Surrogate-model predictions

Compound & Method & Remark & Work of separation per unit area [J/m^2] \\
\hline
trigonal PtS2(0001) on top of tetragonal Cs2HgO2(001) & ML-estimated r²SCAN+rVV10 & - & 0.27 \\
cubic Ca(111) on top of tetragonal AgGaSe2(101) & ML-estimated r²SCAN+rVV10 & this method failed a lab check: work of separation & 1.98 \\